Rough figures, taken from calculations and perturbed at random

compound	case	theory	remark	pair binding energy (positive means attraction) for Fermi energy at mid-gap [eV]
α-alumina	Hf substitutional on Al adjacent to an Al monovacancy	approximate HSE06	v_Al can rearrange into a lower defect	1.45